Estimates, from a fitted model

# ML-estimated thermal conductivity [W/(cm K)]; ML-estimated θ_D [kelvins]; ML-estimated bulk modulus [GPa]
InClO: 0.063, 242, 37
RbGaSe2: 0.0147, 174, 24
SiTe3As: 0.0095, 189, 32
Sn3PtGe4: 0.182, 250, 80
Zr0.8La0.2O1.926: 0.0227, 524, 160
GeTe0.16O0.84: 0.0189, 268, 38
Sm2Hf2O7: 0.0196, 459, 180
Mg0.96Zn0.04SiN2Yb0.02O0.03 (#33): 0.167, 860, 180
Sr1.004Mg0.982Ga0.011I0.003C2O6: 0.0331, 490, 80
Cu0.09Rb0.36Ag0.5InTe2: 0.00446, 147, 25
Bi3Rh: 0.062, 141, 68
Gd5Si1.44Ge2.56: 0.0167, 261, 69
Al3ClO4: 0.087, 679, 120
Na0.95Cu0.05Hg2 (#191): 0.262, 137, 28
Ge3Rh: 0.101, 347, 120
AgRbI2 (#140): 0.00339, 107, 14
TaOSb: 0.062, 289, 140
Zn0.84Mg0.16Se: 0.0442, 266, 62
SrAg2SnTe4: 0.00471, 144, 30
Rb2Re3SiAs9: 0.0189, 228, 46
Na0.01Ag0.99Hg2AsO4: 0.0092, 174, 51
K0.03Na0.97F: 0.112, 479, 47
Gd3AlO6: 0.0306, 419, 150
GaSe3: 0.0157, 195, 23